# A fitted model's guesses for possibly hypothetical materials (not simulated directly)

Formula	Method	Remark	n-type Schottky barrier [eV]
monolayer HfS2 on a Co (10-10) electrode	ML-r2SCAN+rVV10 with HSE06 band edges	this method failed a lab check	0.37